orthorhombic MgGe3N4 in P212121 was studied in ML-r2SCAN+rVV10, where its shear modulus equals 82 GPa.